Learned estimates of DFT results for known or invented materials.

* Sr3V8Ga3Ru3 [P-62m]: ML-r2SCAN absorptive part of the interband relative permittivity at 5 eV 7.02
* trigonal NbZr3Sb4 [P3m1]: ML-r2SCAN absorptive part of the interband relative permittivity at 1.5 eV 22.6